Machine-learning estimates, not calculations

interface between Zr (0001) and S-terminated Ti2SC (0001)
functional: ML-predicted r²SCAN+rVV10
remark: this method has passed no lab check, and failed one on pairs that react
interfacial work of separation: 3.45 J/m^2

Fd-3m LuIr2(100) on Fd-3m Bi2Ir2O7(111)
functional: ML-predicted r²SCAN+rVV10
interfacial work of separation: 2.95 J/m^2

P-3m1 Zr5Te6(10-11) on F-43m ZnTe(100)
functional: ML-predicted r²SCAN+rVV10
remark: this method failed a lab check: work of separation
interfacial work of separation: 0.45 J/m^2

I4/mmm ZrH2(101) on Pm-3m NdB6(111)
functional: ML-predicted r²SCAN+rVV10
interfacial work of separation: 1.98 J/m^2

Rh (100) (Fm-3m) with a NbN (10-12) (P-6m2) overlayer
functional: ML-predicted r²SCAN+rVV10
interfacial work of separation: 5.15 J/m^2

Cmcm NbB(010) on I4/mmm TiAl3(112)
functional: ML-predicted r²SCAN+rVV10
interfacial work of separation: 3.87 J/m^2

NdPt2 (100) (Fd-3m) with a K (110) (Im-3m) overlayer
functional: ML-predicted r²SCAN+rVV10
interfacial work of separation: 1.15 J/m^2

Fm-3m YSb(100) on Fd-3m Si(100)
functional: ML-predicted r²SCAN+rVV10
remark: this method failed a lab check: work of separation
interfacial work of separation: 1.29 J/m^2

Cs2TeCl6 (110) (Fm-3m) with a Ta3Al2C (100) (P4132) overlayer
functional: ML-predicted r²SCAN+rVV10
remark: this method failed a lab check: work of separation
interfacial work of separation: 1.38 J/m^2

F-43m LiAlSi(110) on C2/m MgMoO4(110)
functional: ML-predicted r²SCAN+rVV10
interfacial work of separation: 0.5 J/m^2

LaMg (100) (Pm-3m) with a LaPt2 (100) (Fd-3m) overlayer
functional: ML-predicted r²SCAN+rVV10
interfacial work of separation: 2.69 J/m^2

NbAs2 (20-1) (C2/m) with a Cu3Sn (001) (Pmmn) overlayer
functional: ML-predicted r²SCAN+rVV10
interfacial work of separation: 1.64 J/m^2

Im-3m Fe(111) on P-62m CaAgAs(0001)
functional: ML-predicted r²SCAN+rVV10
remark: this method failed a lab check: work of separation
interfacial work of separation: 1.49 J/m^2

Nb (110) (Im-3m) with a SiTe2 (01-11) (P-3m1) overlayer
functional: ML-predicted r²SCAN+rVV10
interfacial work of separation: 2.95 J/m^2

SrF2 (110) (Fm-3m) with a KDyS2 (10-14) (R-3m) overlayer
functional: ML-predicted r²SCAN+rVV10
interfacial work of separation: 0.86 J/m^2

Os (10-11) (P63/mmc) with a FeSn (20-21) (P6/mmm) overlayer
functional: ML-predicted r²SCAN+rVV10
interfacial work of separation: 4.21 J/m^2